ML-r2SCAN+U gives Na₃CuFe₃O₈ (R3̄m, No. 166) a Debye velocity of 4.46 km/s.
ML-DFT-r2SCAN predicts that ZnBe4Se5 (P21) has a Debye velocity of 3.67 km/s.
ML-DFT-r2SCAN gives Ba₂Pd₃Ga₄Sn (P4/mmm, No. 123) a Debye velocity of 1.75 km/s.
ML-r2SCAN+rVV10 gives Ca4SiAs2 (I-42d) a Debye velocity of 3.36 km/s.
ML-DFT-r2SCAN gives K3CaNi5P12Rh15 (P4/mmm) a Debye velocity of 3.00 km/s.
ML-DFT-r2SCAN gives Sc₂ZrInO (P4/mmm, No. 123) a Debye velocity of 3.28 km/s.
ML-r2SCAN+rVV10 gives LaAlSe₂ (Cm, No. 8) a Debye velocity of 3.07 km/s.
ML-DFT-r2SCAN predicts that WFe₂Mg (P4/mmm, No. 123) has a Debye velocity of 3.13 km/s.
ML-DFT-r2SCAN predicts that Ho₂MgGe₂ (P4/mbm, No. 127) has a Debye velocity of 3.18 km/s.
ML-DFT-r2SCAN gives MnNb₃V₂Cr₃ (R3̄m, No. 166) a Debye velocity of 3.48 km/s.
ML-DFT-r2SCAN predicts that InTl3 (Pm-3m) has a Debye velocity of 1.090 km/s.
ML-DFT-r2SCAN predicts that LiAuGa (P63/mmc) has a Debye velocity of 1.90 km/s.
ML-r2SCAN+rVV10 predicts that K₂Te₂ (P6̄2m, No. 189) has a Debye velocity of 1.68 km/s.
ML-r2SCAN+U predicts that Sr₃Ga₈Ti₃As₂₀ (P1̄, No. 2) has a Debye velocity of 2.86 km/s.
ML-DFT-r2SCAN gives BaLaPd2Ga2 (P-3m1) a Debye velocity of 1.45 km/s.
ML-DFT-r2SCAN predicts that V₄AuGaC₂ (P6̄m2, No. 187) has a Debye velocity of 4.00 km/s.
ML-r2SCAN+U predicts that TiVO4 (P21/c) has a Debye velocity of 5.89 km/s.
ML-DFT-r2SCAN predicts that NiCu2Zn20 (C2/m) has a Debye velocity of 2.77 km/s.
ML-DFT-r2SCAN gives AgAlCr4Se8 (F-43m) a Debye velocity of 2.66 km/s.
ML-DFT-r2SCAN gives Hf9Ti6Cu9Ag2 (Cmmm) a Debye velocity of 2.60 km/s.
ML-DFT-r2SCAN gives W₂Pt₃Ge (P6₃/mmc, No. 194) a Debye velocity of 2.58 km/s.
ML-DFT-r2SCAN gives Ba2(SO5)(SO3) (Pm) a Debye velocity of 2.48 km/s.
ML-DFT-r2SCAN predicts that La₂Si (P6̄2m, No. 189) has a Debye velocity of 2.19 km/s.
ML-DFT-r2SCAN predicts that U₂CSi (P3̄m1, No. 164) has a Debye velocity of 2.67 km/s.
ML-DFT-r2SCAN predicts that CaCo₄Sn₆ (I4̄2m, No. 121) has a Debye velocity of 3.06 km/s.
ML-DFT-r2SCAN predicts that GaNi₄Au (C2/m, No. 12) has a Debye velocity of 2.62 km/s.
ML-r2SCAN+U gives Sr₄Fe₃ScO₁₂ (Im3̄m, No. 229) a Debye velocity of 4.72 km/s.
ML-DFT-r2SCAN gives AlTaO₄ (I4₁/a, No. 88) a Debye velocity of 3.73 km/s.
ML-DFT-r2SCAN predicts that Ni₂HfZrN₄ (P2/m, No. 10) has a Debye velocity of 4.14 km/s.
ML-DFT-r2SCAN predicts that Sc4SbN2 (Cmcm) has a Debye velocity of 4.44 km/s.
ML-DFT-r2SCAN predicts that LaTi₂GaSi (I4mm, No. 107) has a Debye velocity of 3.46 km/s.
ML-DFT-r2SCAN gives ZrCo₂Cu (Pmmn, No. 59) a Debye velocity of 3.01 km/s.